Estimates, from a fitted model

Columns: ML-estimated longitudinal sound velocity v_L [m/s]; ML-estimated bulk modulus [GPa]; ML-estimated thermal conductivity k [W/(m K)]; ML-estimated volume per atom [Å³]; ML-estimated shear modulus [gigapascals]
Eu1 In3 O6 is 5722, 167, 5.7, 13.42, 63
Al1 La1 Sn3 is 3800, 59, 17.9, 26.4, 24.7
Zn2Si0.39Sn0.6Bi0.008In0.002 is 4300, 63, 19.2, 19.34, 32.6
Cs0.3Rb0.7 is 1600, 2.30, 27.0, 97.0, 0.81
Eu0.8Ba0.2F2 (space group Fm-3m) is 4300, 66, 2.13, 16.72, 29.5
orthorhombic Cs1.8Rb0.2Sn3HgSe8 (space group #19) is 2400, 16.7, 0.408, 33.2, 9.4
Ba0.2Ti3AlC0.8N is 8000, 168, 11.0, 13.31, 120
Cd2 O22 Pr6 Si1 Te3 is 5590, 145, 1.48, 13.48, 59
LiTl2Br3 is 2200, 18.3, 0.327, 30.4, 7.2
Ba0.92Ni4Sb5.8Sn6.2 is 4300, 85, 17.3, 23.1, 44.4
Au3 V1 is 3500, 154, 18.2, 16.22, 40.5
Ca4Si9Ni13 is 6376, 132, 31.2, 14.16, 68
orthorhombic Fe1 H6 Ir4 S6 (space group #19) is 4000, 66, 3.67, 13.75, 27.0
K1 Na1 Sb1 is 3200, 18.6, 1.04, 33.7, 10.0
Ti3SnTe4 is 3800, 53, 1.34, 24.1, 31.6
Y4S3O0.1N1.9 is 5597, 81, 3.59, 20.7, 42.0
Zr2CAu is 4900, 161, 18.2, 16.65, 67
Sm0.3Gd0.7 is 2900, 36.5, 6.1, 33.1, 20.6
Sr2ZnSi2 is 5050, 52, 3.24, 25.4, 36.7
Cu2.9Ag0.1SbSe4 is 3900, 62, 2.21, 22.7, 21.8
cubic Ta2 Zr1 (space group #227) is 3900, 148, 16.4, 19.94, 34.5
Ag6 Mn1 Se4 is 3200, 59, 0.313, 21.1, 15.2
Al1 Ge1 Te3 is 3000, 34.0, 1.05, 29.6, 16.1
Pt2 Sb2 V1 Zn1 is 4100, 124, 3.29, 19.45, 41.7
Fe2 Ge1 S5 is 5070, 57, 3.85, 19.40, 27.9
Mg3Ga2Ge3O12 is 7178, 155, 4.32, 10.28, 77
Ag2Ga0.13As0.87Se3 is 2800, 34.2, 0.281, 24.4, 11.0